Surrogate-model predictions

[ML-predicted DFT (r2SCAN)] ZnTe (F-43m), Br migration by the interstitial mechanism, zinc-blende, charge -1: migration barrier = 0.97 eV
[surrogate hybrid DFT (HSE06)] Al2O3 (C2/m), Lu migration by the interstitial mechanism, θ-phase, charge +1: migration barrier = 1.73 eV
[ML-estimated DFT (r2SCAN)] Si (Fd3̄m, #227), Zr interstitial migration, diamond-cubic, +1 charge state: migration barrier = 2.3 eV
[ML-estimated DFT (r2SCAN)] ZrSiO4 (I41/amd), vanadium migration by the interstitial mechanism, zircon-type, charge +3: migration barrier = 0.64 eV